Estimated by a model fitted to DFT

When a Sb–Zn defect pair (Sb_La–Zn_La) in A-La₂O₃ is calculated with ML-estimated HSE06, the binding energy (> 0 is attractive) for Sb_La[2+] + Zn_La[0] → (Sb_La-Zn_La)[2+] is 0.5 eV.
When P migration by the vacancy mechanism in Al2O3 (space group C2/m) (θ-phase, on O's site, paired with a vacancy of O, charge -1) is calculated with ML-r2SCAN, the migration barrier is 4.34 eV.
We ran ML-predicted HSE06 on an Al–Na defect pair (Al_Hf–Naᵢ) in monoclinic HfO₂ and found that its binding energy (> 0 is attractive) for Al_Hf[0] + Naᵢ[+] → (Al_Hf-Naᵢ)[+] is 0.84 eV.
We ran ML-predicted HSE06 on a C–Ta defect pair (C_Hf–Ta_Hf) in HfO₄Zr (space group Pc, no. 7) (an ordered alloy) (remark: shallow levels aren't counted) and found that its (4-/5-) defect level above the top of the valence band is 5.31 eV.
When a S–Ta defect pair (S_N–Ta_Ga) in GaN is calculated with ML-predicted HSE06, the binding energy (> 0 is attractive) for EF at the VBM is -1.27 eV.
When C on O's site next to a vacancy of Hf in HfSiO4 (space group I41/amd) is calculated with ML-predicted HSE06, the binding energy (> 0 is attractive) for C_O[4+] + V_Hf[4-] → (C_O-V_Hf)[0] is 6.46 eV.
We ran surrogate HSE06 on an In–vacancy defect pair (In_Si–V_Si) in β-N₄Si₃ (remark: shallow levels aren't counted) and found that its (2-/3-) defect level below the bottom of the conduction band is 3.47 eV.
When a Cr–F defect pair (Cr_Si–Fᵢ) in Si is calculated with ML-HSE06, the binding energy (> 0 is attractive) for Cr_Si[0] + Fᵢ[+] → (Cr_Si-Fᵢ)[+] is 0.85 eV.
We ran ML-HSE06 on a Ni–O defect pair (Niᵢ–Oᵢ) in bixbyite In₂O₃ (space group Ia3̄, no. 206) (remark: shallow levels aren't counted) and found that its (2+/0) defect level above the top of the valence band is 1.61 eV.
When migration of the Ge interstitial in rutile O₂Ti (net charge 0) is calculated with ML-estimated HSE06, the migration barrier is 0.88 eV.
We ran estimated HSE06 on a Ga–Sr defect pair (Ga_Al–Sr_Al) in AlN and found that its binding energy (> 0 is attractive) for EF at midgap is -0.03 eV.
We ran ML-HSE06 on a vacancy–C defect pair (V_Ga–Cᵢ) in GaP and found that its binding energy (> 0 is attractive) for V_Ga[0] + Cᵢ[2+] → (V_Ga-Cᵢ)[2+] is 3.34 eV.
We ran estimated HSE06 on a P–Si defect pair (P_O–Si_Y) in cubic O₃Y₂ (space group Ia3̄, no. 206) (remark: shallow levels aren't counted) and found that its (0/2-) defect level above the top of the valence band is 5.01 eV.
When a Na–Sr defect pair (Na_La–Sr_La) in rhombohedral perovskite AlLaO₃ is calculated with ML-predicted HSE06 (remark: shallow levels aren't counted), the (2-/3-) defect level above the top of the valence band is 0.79 eV.
When a Mo–Re defect pair (Mo_S–Re_Mo) in 2H-MoS₂ (space group P6₃/mmc, no. 194) is calculated with ML-predicted HSE06 (remark: shallow levels aren't counted), the (2+/+) defect level above the top of the valence band is 0.12 eV.
When a H–Na defect pair (Hᵢ–Naᵢ) in m-O₂Zr is calculated with ML-HSE06, the binding energy (> 0 is attractive) for Hᵢ[+] + Naᵢ[+] → (Hᵢ-Naᵢ)[2+] is -0.04 eV.
When Na migration by the vacancy mechanism in TaC (space group Fm-3m) (rock-salt, on Ta's site, paired with a vacancy of Ta) is calculated with ML-estimated r2SCAN, the migration barrier is 4.46 eV.
When diffusion of C-site As via C vacancies in diamond-cubic C (doubly negative) is calculated with ML-estimated HSE06, the migration barrier is 7.64 eV.
We ran ML-estimated HSE06 on a Cu–Nb defect pair (Cu_Zn–Nb_Zn) in OZn and found that its binding energy (> 0 is attractive) for neutral pair from neutral constituents is 0.6 eV.
When migration of the Sn interstitial in ordered zinc-blende As₂GaIn (net charge +4) is calculated with ML-predicted r2SCAN, the migration barrier is 1.51 eV.
When an In–O defect pair (In_B–O_N) in hexagonal BN is calculated with ML-predicted HSE06, the binding energy (> 0 is attractive) for EF at midgap is 1.55 eV.
We ran estimated r2SCAN on diffusion of N-site Cr via N vacancies in WC-type NTa and found that its migration barrier is 4.7 eV.
When a Pt–K defect pair (Pt_Si–Kᵢ) in 4H-CSi is calculated with ML-predicted HSE06, the binding energy (> 0 is attractive) for Pt_Si[2-] + Kᵢ[+] → (Pt_Si-Kᵢ)[-] is 1.44 eV.
We ran ML-predicted HSE06 on a Mn–N defect pair (Mnᵢ–Nᵢ) in Ge (remark: shallow levels aren't counted) and found that its (+/0) defect level above the top of the valence band is 0.35 eV.